# A fitted model's guesses for materials that may not exist

ML-r2SCAN meta-GGA run on rhombohedral PdZn7 in #166 finished: solar-weighted absorptance of an optically thick sample = 21.2 %
ML-r2SCAN meta-GGA run on monoclinic IrMg3Sb2 in #10 finished: solar-weighted absorptance of an optically thick sample = 49.5 %
ML-r2SCAN meta-GGA run on Zr2Ir5Ga4 in Fmmm finished: solar-weighted absorptance of an optically thick sample = 43.7 %
ML-r2SCAN meta-GGA run on trigonal SbSn2 in #164 finished: solar-weighted absorptance of an optically thick sample = 13.2 %
ML-r2SCAN meta-GGA run on tetragonal SnAu8Ag2 in #123 finished: solar-weighted absorptance of an optically thick sample = 19.6 %
ML-r2SCAN meta-GGA run on tetragonal Ga4TiCa5 in #123 finished: solar-weighted absorptance of an optically thick sample = 35.4 %
ML-r2SCAN meta-GGA run on Sr2Ag4Al3 in Fmmm finished: solar-weighted absorptance of an optically thick sample = 32.2 %
ML-r2SCAN meta-GGA run on monoclinic In14Tl5Te10 in #12 finished: solar-weighted absorptance of an optically thick sample = 46.1 %
ML-r2SCAN meta-GGA run on hexagonal AlCuZr4N2 in #187 finished: solar-weighted absorptance of an optically thick sample = 45.0 %
ML-r2SCAN meta-GGA run on orthorhombic Cu6Mg6La in #71 finished: solar-weighted absorptance of an optically thick sample = 25.3 %
ML-r2SCAN meta-GGA run on cubic Rh3Ge in #223 finished: solar-weighted absorptance of an optically thick sample = 34.9 %
ML-r2SCAN meta-GGA run on Ti3MoZn2 in P4/mmm finished: solar-weighted absorptance of an optically thick sample = 43.1 %
ML-r2SCAN meta-GGA run on CoAs3 in R-3m finished: solar-weighted absorptance of an optically thick sample = 50.0 %
ML-r2SCAN meta-GGA run on Ta2Zr3Cr in R-3m finished: solar-weighted absorptance of an optically thick sample = 38.5 %
ML-r2SCAN meta-GGA run on WBIr2 in Ama2 finished: solar-weighted absorptance of an optically thick sample = 40.8 %
ML-r2SCAN meta-GGA run on monoclinic PtRu5Fe4Mn2 in #12 finished: solar-weighted absorptance of an optically thick sample = 32.3 %
ML-r2SCAN+rVV10 run on La3BiGeN in P21/m finished: solar-weighted absorptance of an optically thick sample = 63.0 %
ML-r2SCAN meta-GGA run on orthorhombic C5Ru6Sb in #71 finished: solar-weighted absorptance of an optically thick sample = 46.0 %
ML-r2SCAN meta-GGA run on HfTiNi in P4/nmm finished: solar-weighted absorptance of an optically thick sample = 41.9 %
ML-r2SCAN meta-GGA run on cubic AlCuCoTi in #216 finished: solar-weighted absorptance of an optically thick sample = 47.0 %
ML-r2SCAN meta-GGA run on rhombohedral Rh2Pt2Ni2V3Nb3 in #146 finished: solar-weighted absorptance of an optically thick sample = 35.5 %
ML-r2SCAN meta-GGA run on rhombohedral Ru4PbTl3O14 in #166 finished: solar-weighted absorptance of an optically thick sample = 63.5 %
ML-r2SCAN meta-GGA run on orthorhombic BiNi3Te in #26 finished: solar-weighted absorptance of an optically thick sample = 39.8 %
ML-r2SCAN meta-GGA run on orthorhombic Rh2ZrHf in #38 finished: solar-weighted absorptance of an optically thick sample = 43.4 %